A fitted model's guesses for possibly hypothetical materials.

[ML-DFT-r2SCAN] Y2GeO4S (C2, #5): hole Frohlich coupling = 3.8
[ML-DFT-r2SCAN] CaBi2GeO6 (R3, #146): hole Frohlich coupling = 6.1